Machine-learning estimates, not calculations

formula	method	separation work [J m⁻²]
tetragonal PtS (110) covered by orthorhombic FeSe2 (010)	ML-r2SCAN+rVV10	1.3
tetragonal MnIr (110) covered by trigonal Zr5Te6 (10-10)	ML-r2SCAN+rVV10	2.59
trigonal PtSe2 (0001) covered by orthorhombic MoP2 (111)	ML-r2SCAN+rVV10	0.59
cubic FeCo (110) covered by fcc Pt (111)	ML-r2SCAN+rVV10	4.72
tetragonal V8N (100) covered by rhombohedral NiS (11-20)	ML-r2SCAN+rVV10	4.42
Im-3m Ra(110) on Pm-3m TbHg(111)	ML-r2SCAN+rVV10	1.26
I41/amd BaCu2O2(001) on Cmcm Sr3Sn2O7(100)	ML-r2SCAN+rVV10	1.79
B2 TbMg (110) covered by cubic FeRh (110)	ML-r2SCAN+rVV10	2.88
orthorhombic BaPd (010) covered by B2 TbMg (110)	ML-r2SCAN+rVV10	0.96
cubic DyH2 (111) covered by tetragonal NbPd3 (101)	ML-r2SCAN+rVV10	2.76
cubic TiW (110) [bcc (110)] covered by C15 YPt2 (110)	ML-r2SCAN+rVV10	4.25
trigonal SrGeTeO6 (0001) covered by orthorhombic YAlO3 (110)	ML-r2SCAN+rVV10	1.8